Machine-learning estimates, not calculations

surrogate hybrid DFT (HSE06) run on polar orthorhombic HfO₂ in #29, iron at the hafnium position next to tungsten at the hafnium position (remark: shallow levels aren't counted) finished: (3+/2+) charge transition level above the VBM = 0.53 eV
ML-estimated hybrid DFT (HSE06) run on low quartz (SiO₂), tellurium at the oxygen position next to zirconium at the silicon position (remark: shallow levels aren't counted) finished: (-/2-) charge transition level above the VBM = 7.38 eV
ML-hybrid DFT (HSE06) run on 4H-SiC in #186, fluorine at the silicon position next to a nitrogen interstitial (remark: shallow levels aren't counted) finished: (2+/+) charge transition level above the VBM = 0.58 eV
surrogate hybrid DFT (HSE06) run on alpha-Al2O3 in R-3c, Ga on Al's site next to N on O's site (remark: shallow levels aren't counted) finished: (-/3-) charge transition level above the VBM = 8.05 eV